Machine-learning estimates, not calculations

We ran estimated HSE06 on the Mn_i defect adjacent to one Nb atom in place of a host Ge atom in argutite (GeO2) and found that its binding energy for E_F pinned at the conduction band's bottom is 0.51 eV. When P in place of one Si atom beside As in place of one O atom in orthorhombic Si2N2O is calculated with ML-HSE06, the binding energy for As_O(+1) + P_Si(+1) → As_O–P_Si(+2) is -0.35 eV. We ran estimated HSE06 on P substituting for O next to the Ge-on-Al substitution in sapphire (Al2O3) (remark: shallow levels aren't counted) and found that its E_C − ε(+6/+4) is 7.86 eV. When the As_Ge-Cl_i pair in diamond-cubic Ge (Fd-3m) is calculated with ML-HSE06 (remark: shallow levels aren't counted), the transition level above valence band (+2/+1) is 0.28 eV. When the Ge_Si substitutional defect paired with substitutional Mg on the Si site at nearest-neighbour distance in silicon is calculated with ML-estimated HSE06, the binding energy (attraction positive) for Ge_Si(0) + Mg_Si(0) → Ge_Si–Mg_Si(0) is 0.31 eV. When S occupying one O site immediately neighbouring interstitial Ni in monoclinic HfO2 (P21/c) is calculated with estimated HSE06 (remark: shallow levels aren't counted), the +1/0 level relative to the VBM is 3.19 eV. When the Lu_In-Sn_In pair in bixbyite In2O3 is calculated with surrogate HSE06, the defect-pair binding energy for Lu_In(0) + Sn_In(+1) → Lu_In–Sn_In(+1) is 0.01 eV. We ran ML-estimated HSE06 on substitutional Mg on the Ga sublattice next to Si replacing a Ga atom in crystalline InGaZnO4, with Ga and Zn ordered in rows and found that its association energy for Mg_Ga(0) + Si_Ga(+1) → Mg_Ga–Si_Ga(+1) is 0.25 eV. We ran estimated HSE06 on substitutional Zn on the Si site immediately neighbouring substitutional Nb on the Si site in zircon, ZrSiO4 and found that its binding energy in the neutral charge state is 3.93 eV. We ran ML-predicted HSE06 on the nearest-neighbour configuration of Ga occupying one Al site and a single C atom replacing Al in wurtzite AlN and found that its E_B (neutral) is 0.14 eV. When vacancy-mediated Cl diffusion in Y2O3 (Ia-3) (bixbyite, on O's site, paired with a vacancy of O, charge +1) is calculated with estimated r2SCAN, the energy barrier for diffusion (excluding formation) is 2.83 eV. We ran ML-estimated HSE06 on an extra Cu atom between lattice sites as a nearest neighbour of the Ti_Si substitutional defect in 4H-SiC (P63mc) (remark: shallow levels aren't counted) and found that its 0/-1 thermodynamic level below the CBM is 0.47 eV. When the V_N defect with the K interstitial as its nearest neighbour in wurtzite GaN is calculated with ML-HSE06, the binding energy (positive if they attract) (Fermi level at the valence band's top) is -0.91 eV. We ran ML-HSE06 on a complex of a Li_Zr substitution and Sn in place of one Zr atom in monoclinic ZrO2 and found that its binding energy (Fermi level at mid-gap) is 0.19 eV. When Ga on As's site next to Hf on Ga's site in zinc-blende GaAs is calculated with ML-HSE06 (remark: shallow levels aren't counted), the (0/-1) level measured from the valence band maximum is 0.42 eV. We ran surrogate HSE06 on the 1NN complex of a single Zr atom replacing W with one B atom in place of a host W atom in 2H-WS2 (P63/mmc) and found that its binding energy, neutral complex from neutral partners is 0.76 eV. When substitutional Se on the As sublattice diffusing with a As vacancy with charge -2 in zinc-blende AlAs is calculated with ML-predicted r2SCAN, the rate-limiting migration barrier is 2.97 eV. When W substituting for Be paired with a Li_i interstitial in wurtzite BeO is calculated with ML-estimated HSE06, the fixed-charge binding energy for W_Be(-1) + Li_i(-1) → W_Be–Li_i(-2) is 3.07 eV. When the N_O-Ta_Ga complex in β-Ga2O3 is calculated with estimated HSE06, the binding energy for N_O(-1) + Ta_Ga(+2) → N_O–Ta_Ga(+1) is 1.27 eV. We ran surrogate HSE06 on substitutional gallium on the lanthanum sublattice paired with substitutional silicon on the aluminum sublattice in rhombohedral perovskite LaAlO3 and found that its association energy for Ga_La(+2) + Si_Al(+1) → Ga_La–Si_Al(+3) is -0.05 eV. We ran ML-predicted HSE06 on the first-neighbour pair formed by an interstitial F atom and the V_W defect in 2H-WSe2 and found that its defect-pair binding energy for v_W(0) + F_i(-1) + h⁺ → v_W–F_i(0) is 0.96 eV. When vacancy-mediated Nb_C (V_C partner) in TaC (Fm-3m) (rock-salt) is calculated with ML-r2SCAN, the migration barrier is 4.32 eV. When Cu atom at an interstitial site, q = +2 in CdTe (zinc-blende) is calculated with surrogate r2SCAN, the rate-limiting migration barrier is 0.43 eV. When a complex of substitutional Ga on the Hf sublattice and a P_Zr substitution in Hf0.5Zr0.5O2 in hafnia's polar orthorhombic form, with Hf and Zr in alternate (001) planes is calculated with ML-HSE06, the association energy for Ga_Hf(-1) + P_Zr(+1) → Ga_Hf–P_Zr(0) is 0.62 eV. When Zr migration by the interstitial mechanism in Cu2O (Pn-3m) (cuprite, charge 0) is calculated with estimated r2SCAN, the long-range migration barrier is 0.56 eV. We ran surrogate HSE06 on C migration by the interstitial mechanism in SiO2 (P3221) (α-quartz, charge +4) and found that its migration barrier is 1.47 eV. When interstitial Cu diffusion in ZnS (F-43m) (zinc-blende, charge 0) is calculated with ML-predicted r2SCAN, the kinetic barrier to long-range diffusion is 0.4 eV. We ran estimated HSE06 on a single P atom replacing Si next to S substituting for O in HfSiO4 (I41/amd) (remark: shallow levels aren't counted) and found that its transition level for +5/+3 relative to the VBM is 0.52 eV. When Mg on Si's site next to interstitial Mn in β-Si3N4 is calculated with ML-estimated HSE06, the binding energy for E_F pinned at mid-gap is 2.03 eV. When interstitial Mo [+2] in zinc-blende ZnSe is calculated with ML-estimated r2SCAN, the activation energy for migration is 0.96 eV. When As on Sr's site next to Mn on Sr's site in tetragonal SrTiO3 (I4/mcm) is calculated with ML-HSE06, the binding energy (attraction positive) for As_Sr(+3) + Mn_Sr(+2) + h⁺ → As_Sr–Mn_Sr(+6) is 0.05 eV. We ran surrogate HSE06 on substitutional Al on the Sc site adjacent to one Sr atom in place of a host Sc atom in bixbyite Sc2O3 and found that its binding energy (positive if they attract) (Fermi level at mid-gap) is 0.38 eV.